Approximate values from a learned model for known or invented materials:

Mg2Al3Ga4BO14 in P-1 / ML-r2SCAN / electron effective mass: 0.38 m_e
Sb dissolved in Ni at 650 K / ML-r2SCAN / free energy of segregation to grain boundaries: -0.74 eV
MgZn2CdS4 in I4mm / ML-r2SCAN / mean lattice thermal conductivity with one isotope of each element at 300 K by the Boltzmann equation in r2SCAN: 9.4 W/(m K)
amorphous 78In2O3·22La2O3 / ML-r2SCAN (remark: a learned potential made the glass) / static dielectric constant: 17.9
AuSb2Te in R-3m / ML-r2SCAN+rVV10 / plasma frequency: 9.15 eV
(311)-oriented TiV2Pt surface in Ama2 / ML-r2SCAN / work function: 4.04 eV
WB2(0001)/ScF3(110) / ML-r2SCAN+rVV10 (remark: this method failed a lab check) / work of separation: 1.04 J/m²
Cs2RbInO3 in C2/m, (31-1) surface / ML-r2SCAN / ionization potential: 2.99 eV